## tetragonal Si3Ge (112) [diamond structure (110)] deposited on SiO2 (001) (P41212)
ML-r2SCAN+rVV10 with HSE06 band edges results
VBO (Si3Ge relative to SiO2): 4.12 eV

## crystalline Mo3PtN4–amorphous Al2O3 interface, interfacial oxygen 7 nm⁻²
ML-r2SCAN meta-GGA results
remark: a learned potential made the glass; this method failed a lab check
effective workfunction Φ_eff: 5.97 eV

## amorphous AlSiTiO$_{x}$N$_{y}$ (Al:Si:Ti = 54:41:5, O:N = 95:5)
ML-r2SCAN meta-GGA results
remark: a learned potential made the glass
form. energy: -2.92 eV per atom

## tetragonal BaO2 (001) grown on tetragonal PtS (112)
ML-r2SCAN+rVV10 results
remark: this method failed a lab check
ideal work of separation: 0.74 J/m²

## Ca4SnS5 in R-3m, no. 166
ML-HSE06 hybrid DFT results
predicted band gap Eg: 2.09 eV

## B2O3-GeO2-Al2O3-SnO2 glass (molar ratio 43.8:35.4:10:10.8)
ML-r2SCAN+rVV10 results
remark: a learned potential made the glass
density: 2.85 g cm⁻³

## Ag2MgSiSe3S in Cm, B on Si's site
ML-r2SCAN with HSE06 band edges results
remark: further charges may be stable
(0/−1) defect level above the top of the valence band: 0.27 eV

## HfY–amorphous Al2O3 interface, interfacial oxygen 2 nm⁻²
ML-r2SCAN meta-GGA results
remark: a learned potential made the glass
W_sep (unrelaxed): 3.72 J/m²

## BeAl2O4 (101)/Sn (100) interface
ML-r2SCAN+rVV10 results
remark: this method failed a lab check
ideal work of separation: 0.63 J/m²

## PH22C22N5O2 in Pmma, no. 51
ML-HSE06 hybrid DFT results
high-frequency dielectric constant ε∞: 2.84

## inverse spinel Cd2SnO4 in P4122, no. 91
ML-r2SCAN meta-GGA results
static dielectric constant κ: 10.5

## Si3H14F2N2O13S2U2 in P21, no. 4
ML-r2SCAN+rVV10 results
hole mass: 17.0 m0

## Co2As in C2/m, no. 12
ML-r2SCAN meta-GGA results
remark: without LO-TO splitting
top zone-centre optical mode: 290 1/cm

## Ru (11-20)/monolayer PtSe2 junction
ML-r2SCAN+rVV10 with HSE06 band edges results
remark: this method failed a lab check
Schottky barrier Φn: 1.53 eV

## As38Te35S27 glass
ML-r2SCAN+rVV10 results
remark: a learned potential made the glass
E: 17.9 GPa

## BaO-Y2O3-SrO glass (molar ratio 71.7:15.6:12.7)
ML-r2SCAN meta-GGA results
remark: a learned potential made the glass
static k value: 17.0

## Rb2ZnO2 in P-1, no. 2, (011) face
ML-r2SCAN+rVV10 results
VBM depth below vacuum: 2.55 eV

## Sr14H16MgN2O6 in P21/c, no. 14
ML-r2SCAN+rVV10 results
bulk modulus B: 48.5 GPa

## GaAs in F-43m, N on As's site, in the growth that favours it most
ML-r2SCAN with HSE06 band edges results
remark: further charges may be stable
formation energy for EF in the middle of the band gap: 1.77 eV

## ordered Zr0.5Ti0.5N in R-3m, no. 166, (10-14) face
ML-RPBE results
RPBE ΔE_ads(*H): 0.03 eV

## Nb3Fe4B7 in C2, no. 5
ML-r2SCAN meta-GGA results
remark: without LO-TO splitting
top zone-centre optical mode: 791 1/cm

## Rb4PuO5 in I4/m, no. 87
ML-r2SCAN meta-GGA results
effective mass of electrons: 18.1 m0

## TlMnSbCl6 in P312, no. 149
ML-r2SCAN+U+rVV10 results
hole mass: 2.37 m0

## interface between RhO2 and CdS (10-10)
ML-r2SCAN meta-GGA results
interfacial energy γ: 0.21 J/m²